Formula & Symmetry & Case & Theory & Remark & (1+/0) charge transition level above the VBM [eV] \\
\hline
NaCaCl3 & P63/mmc, No. 194 & chlorine-site vacancy (V_Cl) & ML-r2SCAN with HSE06 band edges & further charges may be stable & 4.87 \\
CsRuInH6 & P312, No. 149 & substitutional iodine impurity at the hydrogen site (I_H) & ML-r2SCAN with HSE06 band edges & further charges may be stable & 1.77 \\
Mg2SeS & P3m1 & Se vacancy & ML-r2SCAN with HSE06 band edges & further charges may be stable & 2.18 \\
PdZrO4 & I41/a, No. 88 & palladium-site vacancy (V_Pd) & ML-r2SCAN with HSE06 band edges & further charges may be stable & 1.12 \\
Cd3ZnSe4 & P-43m & Al on Zn's site & ML-hybrid DFT (HSE06) & further charges may be stable & 1.69 \\
C12H8CdN8S2 & P-1 & interstitial S & ML-hybrid DFT (HSE06) & further charges may be stable & 0.56 \\
K3NbSe4 & Pnma & W on Nb's site & ML-hybrid DFT (HSE06) & further charges may be stable & 1.63 \\
V3(PO4)2 & Cmce, No. 64 & substitutional iron impurity at the phosphorus site (Fe_P) & ML-r2SCAN with HSE06 band edges & further charges may be stable & 0.66 \\
InCr7O12 & P-1, No. 2 & substitutional fluorine impurity at the oxygen site (F_O) & ML-hybrid DFT (HSE06) & further charges may be stable & 2.86 \\
MgB50C2 & P222 & C vacancy & ML-DFT (r2SCAN) & further charges may be stable & 0.57 \\
Sr2CuAsTe & P63/mmc, No. 194 & arsenic-site vacancy (V_As) & ML-DD-RSH-CAM & further charges may be stable & 1.14 \\
Al2SiO5 & P-1 & P on Al's site & ML-r2SCAN with HSE06 band edges & further charges may be stable & 4.37 \\